Task: estimate the ML-DFT-r2SCAN result for the Er$_{3}$CuP$_{3}$Si$_{2}$ (132) surface (Pmm2, orthorhombic).
Answer: E$_{surf}$ 1.04 J m⁻²

Task: estimate the ML-r²SCAN+rVV10 result for the (10$\bar{1}$0) facet of lithium aluminum bismuth sulfide LiAlBi$_{2}$S$_{6}$ (P$\bar{3}$1c, trigonal).
Answer: E$_{surf}$ 0.34 J m⁻²

Q: What does ML-DFT-r2SCAN give for the Th$_{2}$Te$_{3}$O$_{11}$ (101) surface (P2$_{1}$/c, monoclinic)?
A: The E$_{surf}$ is 0.69 J m⁻².

Q: What does ML-r²SCAN+rVV10 give for the BaCaIn4Te8 (100) surface (I41/amd)?
A: The E$_{surf}$ is 0.36 J m⁻².